Approximate values from a learned model for real and hypothetical materials (not first-principles results)

Calculations on P6/mmm LaGa2(10-11) on Fd-3m C(100) with ML-r²SCAN+rVV10 (remark: this method failed a lab check) yield a work per unit area to separate the interface into two free surfaces of 3.06 J/m². With ML-r²SCAN+rVV10, we obtain for body-centered cubic W(110) grown on cubic ZrO₂(111) (remark: this method failed a lab check) a work per unit area to separate the interface into two free surfaces of 1.81 J/m². Calculations on I41/amd WB(001) on Fm-3m MgO(100) with ML-r²SCAN+rVV10 (remark: this method failed a lab check) yield a work per unit area to separate the interface into two free surfaces of 1.17 J/m². Calculations on P63cm YInO3(11-20) on R-3c NdAlO3(11-20) with ML-r²SCAN+rVV10 (remark: this method failed a lab check) yield a work per unit area to separate the interface into two free surfaces of 1.65 J/m². Calculations on cubic Ba₃SnO(100) grown on tetragonal TaAs(101) with ML-r²SCAN+rVV10 (remark: this method failed a lab check) yield a work per unit area to separate the interface into two free surfaces of 1.96 J/m². With ML-r²SCAN+rVV10, we obtain for face-centered cubic Ac(100) grown on tetragonal TiAlN₂(001) [rock salt (100)] (remark: this method failed a lab check) a work per unit area to separate the interface into two free surfaces of 1.41 J/m². With ML-r²SCAN+rVV10, we obtain for Fm-3m Ni(111) on R-3m Ba3As2O8(0001) (remark: this method failed a lab check) a work per unit area to separate the interface into two free surfaces of 0.53 J/m². With ML-r²SCAN+rVV10, we obtain for 3C-Ag(100) grown on tetragonal NiF₂(100) (remark: this method failed a lab check) a work per unit area to separate the interface into two free surfaces of 0.65 J/m². With ML-r²SCAN+rVV10, we obtain for tetragonal ZnSnAs₂(101) grown on hexagonal Y₅Ge₃(0001) (remark: this method failed a lab check) a work per unit area to separate the interface into two free surfaces of 2.34 J/m². With ML-r²SCAN+rVV10, we obtain for β-Ta₂N(10-10) grown on orthorhombic Ba₂ZnSb₂(110) (remark: this method failed a lab check) a work per unit area to separate the interface into two free surfaces of 1.52 J/m². With ML-r²SCAN+rVV10, we obtain for Pm-3m CsBr(100) on Imm2 SrSi6N8(010) (remark: this method failed a lab check) a work per unit area to separate the interface into two free surfaces of 0.59 J/m². Calculations on orthorhombic Ni₃B(010) grown on rhombohedral Ba₂PCl(01-12) with ML-r²SCAN+rVV10 (remark: this method failed a lab check) yield a work per unit area to separate the interface into two free surfaces of 1.71 J/m². With ML-r²SCAN+rVV10, we obtain for P21/m ZrS3(001) on P4/nmm LaOBr(001), fit 2 (remark: this method failed a lab check) a work per unit area to separate the interface into two free surfaces of 0.24 J/m². With ML-r²SCAN+rVV10, we obtain for orthorhombic GaO₂H(100) grown on monoclinic Cu₂SiS₃(010) (remark: this method failed a lab check) a work per unit area to separate the interface into two free surfaces of 0.63 J/m². With ML-r²SCAN+rVV10, we obtain for rhombohedral GeTe(11-20) grown on orthorhombic MgB₇(001) (remark: this method failed a lab check) a work per unit area to separate the interface into two free surfaces of 1.88 J/m². With ML-r²SCAN+rVV10, we obtain for orthorhombic PrScO₃(001) grown on BaIrO₃(210) [P4mm] (remark: this method failed a lab check) a work per unit area to separate the interface into two free surfaces of 2.17 J/m². Calculations on α-Ti₃SiC₂(0001) grown on hexagonal Hf₅Al₃N(0001) with ML-r²SCAN+rVV10 (remark: this method failed a lab check) yield a work per unit area to separate the interface into two free surfaces of 4.43 J/m². Calculations on cubic Y₂Ti₂O₇(100) grown on cubic Si(110), coincidence cell 2 with ML-r²SCAN+rVV10 (remark: this method failed a lab check) yield a work per unit area to separate the interface into two free surfaces of 1.61 J/m². Calculations on P63/mmc K3P(10-10) on R-3c Ga2O3(01-12) with ML-r²SCAN+rVV10 (remark: this method failed a lab check) yield a work per unit area to separate the interface into two free surfaces of 0.82 J/m². With ML-r²SCAN+rVV10, we obtain for hexagonal Ti(10-10) grown on pyrochlore Bi₂Ru₂O₇(111) (remark: this method failed a lab check) a work per unit area to separate the interface into two free surfaces of 6.23 J/m². With ML-r²SCAN+rVV10, we obtain for I4/mcm RbN3(112) on F-43m InAs(110), fit 3 (remark: this method failed a lab check) a work per unit area to separate the interface into two free surfaces of 0.44 J/m². Calculations on P2/c InNbO4(110) on Cmc21 WP2(010) with ML-r²SCAN+rVV10 (remark: this method failed a lab check) yield a work per unit area to separate the interface into two free surfaces of 1.01 J/m². Calculations on inverse perovskite Ti₃AlN(111) grown on rhombohedral RbSmSe₂(0001), coincidence cell 2 with ML-r²SCAN+rVV10 (remark: this method failed a lab check) yield a work per unit area to separate the interface into two free surfaces of 0.27 J/m². With ML-r²SCAN+rVV10, we obtain for Fd-3m LiGa(111) on Fm-3m Cu(111) (remark: this method failed a lab check) a work per unit area to separate the interface into two free surfaces of 1.82 J/m².